| compound | theory | remark | predicted Tauc gap [eV] |
|---|---|---|---|
| amorphous Zn55Si18W18Se9 oxide | ML-r²SCAN with HSE06's shift | a learned potential made the glass; this method failed a lab check | 4.2 |
| a-Sn–Ti–Zn–O (26.5 at.% Sn, 4.8 at.% Ti, 3.1 at.% Zn and 65.6 at.% O) | ML-r²SCAN with HSE06's shift | a learned potential made the glass; this method failed a lab check | 2.8 |
| a-B–Hf–Si–O (26.4 at.% B, 5.7 at.% Hf, 5.7 at.% Si and 62.3 at.% O) | ML-r²SCAN with HSE06's shift | a learned potential made the glass; this method failed a lab check | 6.6 |
| a-Si–Al–Sr–O–N (27.1 at.% Si, 9.7 at.% Al, 3.6 at.% Sr, 34 at.% O and 25.6 at.% N) | ML-r²SCAN with HSE06's shift | a learned potential made the glass; this method failed a lab check | 5.2 |
| a-Si–Al–Ba–O (17.2 at.% Si, 12.6 at.% Al, 8.4 at.% Ba and 61.8 at.% O) | ML-r²SCAN with HSE06's shift | a learned potential made the glass; this method failed a lab check | 6.2 |
| a-Ti–Zr–Nb–O (17.4 at.% Ti, 8.4 at.% Zr, 6.5 at.% Nb and 67.7 at.% O) | ML-r²SCAN with HSE06's shift | a learned potential made the glass; this method failed a lab check | 4.1 |
| a-Ti–La–Nb–O (23.8 at.% Ti, 5.4 at.% La, 4.4 at.% Nb and 66.5 at.% O) | ML-r²SCAN with HSE06's shift | a learned potential made the glass; this method failed a lab check | 4.1 |
| a-La–Ba–Ti–O (18.4 at.% La, 13.5 at.% Ba, 9 at.% Ti and 59.1 at.% O) | ML-r²SCAN with HSE06's shift | a learned potential made the glass; this method failed a lab check | 4.6 |
| a-La–Si–Ti–O (21.8 at.% La, 13.3 at.% Si, 1.8 at.% Ti and 63 at.% O) | ML-r²SCAN with HSE06's shift | a learned potential made the glass; this method failed a lab check | 5.1 |
| a-Ga–P–Y–O (14.4 at.% Ga, 14.1 at.% P, 5.8 at.% Y and 65.6 at.% O) | ML-r²SCAN with HSE06's shift | a learned potential made the glass; this method failed a lab check | 5.6 |
| a-Si–Ca–Al–O–N (30.5 at.% Si, 7.7 at.% Ca, 2.4 at.% Al, 33.2 at.% O and 26.1 at.% N) | ML-r²SCAN with HSE06's shift | a learned potential made the glass; this method failed a lab check | 5.2 |
| a-Hf–Al–Y–Zr–O (14.3 at.% Hf, 10.3 at.% Al, 9.9 at.% Y, 2.2 at.% Zr and 63.3 at.% O) | ML-r²SCAN with HSE06's shift | a learned potential made the glass; this method failed a lab check | 5.6 |
| amorphous Zr56Cu42Nb2 oxide | ML-r²SCAN with HSE06's shift | a learned potential made the glass; this method failed a lab check | 4.1 |
| a-SnSiSe (atomic ratio Sn:Si:Se = 15:69:16) | ML-r²SCAN with HSE06's shift | a learned potential made the glass; this method failed a lab check | 0.9 |
| a-GaGeSe (atomic ratio Ga:Ge:Se = 22:34:44) | ML-r²SCAN with HSE06's shift | a learned potential made the glass; this method failed a lab check | 0.9 |
| amorphous Al49Ni34Si11W6 oxide | ML-r²SCAN with HSE06's shift | a learned potential made the glass; this method failed a lab check | 4.5 |
| amorphous Al74Si26 oxynitride with 50% N | ML-r²SCAN with HSE06's shift | a learned potential made the glass; this method failed a lab check | 4.6 |
| a-AsTeSe (atomic ratio As:Te:Se = 30:46:24) | ML-r²SCAN with HSE06's shift | a learned potential made the glass; this method failed a lab check | 0.8 |
| a-Zr–Hf–O–N (27 at.% Zr, 8.5 at.% Hf, 51.6 at.% O and 12.9 at.% N) | ML-r²SCAN with HSE06's shift | a learned potential made the glass; this method failed a lab check | 3.7 |
| a-Si–Ga–O (27.3 at.% Si, 7.3 at.% Ga and 65.5 at.% O) | ML-r²SCAN with HSE06's shift | a learned potential made the glass; this method failed a lab check | 5.5 |
| a-Ga–La–O (32.8 at.% Ga, 7.2 at.% La and 60 at.% O) | ML-r²SCAN with HSE06's shift | a learned potential made the glass; this method failed a lab check | 4.0 |
| a-Y–Sr–Si–O (15.4 at.% Y, 14.2 at.% Sr, 11 at.% Si and 59.3 at.% O) | ML-r²SCAN with HSE06's shift | a learned potential made the glass; this method failed a lab check | 5.5 |
| a-Si–P–Ca–O–N (22.7 at.% Si, 10.1 at.% P, 2.1 at.% Ca, 49.4 at.% O and 15.6 at.% N) | ML-r²SCAN with HSE06's shift | a learned potential made the glass; this method failed a lab check | 5.8 |
| a-W–Ta–O (23.7 at.% W, 1.5 at.% Ta and 74.8 at.% O) | ML-r²SCAN with HSE06's shift | a learned potential made the glass; this method failed a lab check | 3.9 |
| a-AsSeS (atomic ratio As:Se:S = 27:54:19) | ML-r²SCAN with HSE06's shift | a learned potential made the glass; this method failed a lab check | 1.7 |
| a-AsSbTe (atomic ratio As:Sb:Te = 17:14:69) | ML-r²SCAN with HSE06's shift | a learned potential made the glass; this method failed a lab check | 0.6 |
| a-P–Si–Ti–O–N (25.3 at.% P, 5.1 at.% Si, 1.3 at.% Ti, 53.3 at.% O and 15 at.% N) | ML-r²SCAN with HSE06's shift | a learned potential made the glass; this method failed a lab check | 4.3 |
| a-Zr–La–O–N (21.2 at.% Zr, 20.4 at.% La, 29.2 at.% O and 29.2 at.% N) | ML-r²SCAN with HSE06's shift | a learned potential made the glass; this method failed a lab check | 2.9 |
| a-GeAs₂Te | ML-r²SCAN with HSE06's shift | a learned potential made the glass; this method failed a lab check | 0.6 |
| a-SnGeTeS (atomic ratio Sn:Ge:Te:S = 13:52:17:18) | ML-r²SCAN with HSE06's shift | a learned potential made the glass; this method failed a lab check | 0.4 |
| a-Al–La–O–N (37.2 at.% Al, 5.1 at.% La, 46.2 at.% O and 11.5 at.% N) | ML-r²SCAN with HSE06's shift | a learned potential made the glass; this method failed a lab check | 5.1 |
| a-ZrAsSeS (atomic ratio Zr:As:Se:S = 13:16:32:39) | ML-r²SCAN with HSE06's shift | a learned potential made the glass; this method failed a lab check | 1.7 |